Estimated by a model fitted to DFT

{"compound": "Immm Sr2PdO3(101) on R-3m La2GeI2(0001)", "method": "ML-predicted r²SCAN+rVV10", "work of separation [J/m²]": 0.4}
{"compound": "film of hexagonal ZrB2(0001) on rhombohedral LiCoO2(10-14)", "method": "ML-predicted r²SCAN+rVV10", "remark": "this method failed a lab check: work of separation", "work of separation [J/m²]": 4}
{"compound": "Fd-3m Fe3O4(100) on Pnnm RuP2(101)", "method": "ML-predicted r²SCAN+rVV10", "remark": "this method failed a lab check: work of separation", "work of separation [J/m²]": 1.9}
{"compound": "film of fcc Cu(110) on orthorhombic TiSi(210)", "method": "ML-predicted r²SCAN+rVV10", "work of separation [J/m²]": 2.7}
{"compound": "film of orthorhombic TiGe2(111) on hexagonal Ta4AlC3(0001)", "method": "ML-predicted r²SCAN+rVV10", "work of separation [J/m²]": 3.7}
{"compound": "P6222 NbSi2(0001) on P63/mmc Nb4AlC3(0001)", "method": "ML-predicted r²SCAN+rVV10", "work of separation [J/m²]": 4.7}
{"compound": "P63/mmc MnSb(10-10) on Pnma PdGe(111)", "method": "ML-predicted r²SCAN+rVV10", "work of separation [J/m²]": 1.7}
{"compound": "film of pyrite-type PdAs2(100) on cubic BaZrO3(100)", "method": "ML-predicted r²SCAN+rVV10", "remark": "this method failed a lab check: work of separation", "work of separation [J/m²]": 0.8}
{"compound": "film of C49 HfGe2(001) on orthorhombic ZrGe2(001)", "method": "ML-predicted r²SCAN+rVV10", "work of separation [J/m²]": 3}
{"compound": "film of L12 ThRh3(110) on hexagonal Hf5Ge3(10-10)", "method": "ML-predicted r²SCAN+rVV10", "work of separation [J/m²]": 5.5}
{"compound": "film of orthorhombic YAlO3(110) on rhombohedral ZnTiO3(0001)", "method": "ML-predicted r²SCAN+rVV10", "work of separation [J/m²]": 1.8}
{"compound": "film of A15 Nb3Te(111) on bct In(101)", "method": "ML-predicted r²SCAN+rVV10", "work of separation [J/m²]": 2.5}
{"compound": "R-3 MgPdF6(11-20) on R-3m KLaTe2(0001)", "method": "ML-predicted r²SCAN+rVV10", "work of separation [J/m²]": 0.9}
{"compound": "La(001) on a tungsten carbide-structured TaN(10−10) substrate", "method": "ML-predicted r²SCAN+rVV10", "remark": "this method has passed no lab check, and failed one on pairs that react", "work of separation [J/m²]": 2.6}
{"compound": "film of trigonal MgBe2N2(0001) on trigonal SrMg2As2(0001)", "method": "ML-predicted r²SCAN+rVV10", "work of separation [J/m²]": 0.6}
{"compound": "film of tetragonal NbRu(111) on orthorhombic Ni3B(001)", "method": "ML-predicted r²SCAN+rVV10", "work of separation [J/m²]": 5.1}
{"compound": "film of orthorhombic Bi2TeO5(100) on cubic ZnSe(100)", "method": "ML-predicted r²SCAN+rVV10", "work of separation [J/m²]": 0.6}
{"compound": "film of orthorhombic Pd7Se4(110) on hexagonal Ta4AlC3(0001)", "method": "ML-predicted r²SCAN+rVV10", "work of separation [J/m²]": 3.8}
{"compound": "film of hexagonal La10Si8O3(10-10) on trigonal Zr5Te6(10-11)", "method": "ML-predicted r²SCAN+rVV10", "work of separation [J/m²]": 1.3}
{"compound": "film of monoclinic Pt5Se4(001) on cubic MgPd(100)", "method": "ML-predicted r²SCAN+rVV10", "work of separation [J/m²]": 2.1}
{"compound": "P42/mnm MoO2(100) on Pnma Sr2Ge(100)", "method": "ML-predicted r²SCAN+rVV10", "remark": "this method failed a lab check: work of separation", "work of separation [J/m²]": 1.5}
{"compound": "film of tetragonal Ni2B(110) on α-Ti3AlC2(0001)", "method": "ML-predicted r²SCAN+rVV10", "work of separation [J/m²]": 4.9}
{"compound": "film of hexagonal Tc(0001) on 4H-CdBr2(0001) [4H polytype]", "method": "ML-predicted r²SCAN+rVV10", "remark": "this method failed a lab check: work of separation", "work of separation [J/m²]": 0.4}
{"compound": "film of cubic AcH2(110) on spinel ZnCr2O4(110)", "method": "ML-predicted r²SCAN+rVV10", "remark": "this method failed a lab check: work of separation", "work of separation [J/m²]": 2.6}